# Neural-network predictions for materials that may not exist

ML-HSE06 gives CsRbLiAsO4 (Pnma) a predicted electronic band gap of 5.8 eV.
ML-HSE06 predicts that MgSe2O6 (P2_1/c) has a ΔHf of -1.0 eV per atom.
an ML model of a dielectric-dependent hybrid+SOC predicts that the NaTaO3–CaHfO3 heterointerface on a (001) PrScO3 substrate (remark: this method failed a lab check) has a valence band offset ΔEv (positive if lower in CaHfO3) of 0.4 eV.
an ML model of a dielectric-dependent hybrid+SOC predicts that the PbTiO3–Ba0.5Sr0.5TiO3 heterointerface on a (001) Ba0.5Pb0.5Hf0.75Ti0.25O3 substrate (remark: this method failed a lab check) has a conduction band offset ΔEc (positive if lower in PbTiO3) of 0.1 eV.